Approximate values: calculated results with some random noise added.

The approximate r²SCAN data give the binding energy (positive if they attract) (v_Be(0) + v_Be(0) → v_Be–v_Be(0)) for a vacancy of Be next to a vacancy of Be in wurtzite BeO (P63mc) (remark: v_Be–v_Be can rearrange into a lower defect) as 0.63 eV.
The approximate HSE06 functional places the binding energy (positive if they attract) (Al_Si(-1) + H_i(-1) → Al_Si–H_i(-2)) for Al on Si's site next to interstitial H in HfSiO4 (I41/amd) at -0.1 eV.
Approximate HSE06 | C on Ge's site next to P on Ge's site in diamond-cubic Ge (Fd-3m) | binding energy (positive if they attract) (Fermi level at mid-gap) | about -0.40 eV
Our approximate PBE0 estimate of the binding energy (positive if they attract) (B_Si(-1) + Ti_Hf(0) → B_Si–Ti_Hf(-1)) for a complex of Ti incorporated on the Hf sublattice and B incorporated on the Si sublattice in hafnium silicate (I4₁/amd) is about 0.26 eV.
Next is a complex of Be on a lattice site and Be on a lattice site in diamond (carbon), where approximate HSE06 puts the binding energy (positive if they attract) (Be_C(-1) + Be_C(0) → Be_C–Be_C(-1)) at 3.1 eV.
Here the binding energy (positive if they attract) (Fermi level at the conduction band's bottom) for a complex of a C self-interstitial and Ge on a lattice site in diamond (carbon) (remark: Ge_C–C_i(-2) may not be converged) is given by approximate HSE06 as 2.5 eV.
For the binding energy (positive if they attract) (H_i(-1) + H_i(+1) → H_i–H_i(0)) of a complex of an interstitial H atom and an interstitial H atom in quartz-type germania (remark: the host may rearrange around H_i(-1)), approximate HSE06 yields 1.43 eV.
Note on Ge on Al's site next to interstitial H in wurtzite AlN (P63mc): binding energy (positive if they attract) (Ge_Al(-1) + H_i(-1) → Ge_Al–H_i(-2)) with approximate PBE0 is 0.0 eV.
For a complex of an interstitial N atom and N incorporated on the C sublattice in 4H-silicon carbide (remark: N_i can rearrange into a lower defect), approximate HSE06 gives the binding energy (positive if they attract) (N_C(+1) + N_i(+1) → N_C–N_i(+2)) as -0.19 eV.
Using approximate PBE0, we find that the binding energy (positive if they attract) (Ga_In(0) + Mo_In(+1) → Ga_In–Mo_In(+1)) for a complex of Mo incorporated on the In sublattice and Ga incorporated on the In sublattice in bixbyite indium(III) oxide is about 0.1 eV.
The approximate HSE06 data give the binding energy (positive if they attract) (Fermi level at mid-gap) for a complex of Sb on a lattice site and B on a lattice site in α-germanium as -0.3 eV.
For a complex of Ta incorporated on the Hf sublattice and N incorporated on the O sublattice in ordered Hf₀.₅Zr₀.₅O₂ (Pc, chemically ordered alloy), the approximate HSE06 binding energy (positive if they attract) (N_O(-1) + Ta_Hf(0) → N_O–Ta_Hf(-1)) is about 0.1 eV.
Note that the approximate r²SCAN binding energy (positive if they attract) (C_O(+4) + H_i(+1) → C_O–H_i(+5)) for a complex of an interstitial H atom and C incorporated on the O sublattice in β-gallium(III) oxide (remark: C_O–H_i(+5) may not be converged; the host may rearrange around C_O–H_i(+5)) is about -1.17 eV.
For a complex of P incorporated on the Si sublattice and B incorporated on the Si sublattice in α-quartz silica (remark: the host may rearrange around B_Si–P_Si(-2)), approximate HSE06 gives the binding energy (positive if they attract) (Fermi level at the conduction band's bottom) as about -0.27 eV.
Result for a complex of Sn incorporated on the Ga sublattice and Ca incorporated on the Ga sublattice in monoclinic gallium(III) oxide, approximate HSE06 level, binding energy (positive if they attract) (Fermi level at the host's own trapped hole's level): about -0.21 eV.
The value we adopt for the approximate HSE06 binding energy (positive if they attract) (Fermi level at mid-gap) of a complex of Cd incorporated on the Ga sublattice and Al incorporated on the Ga sublattice in wurtzite gallium nitride is 0.0 eV.
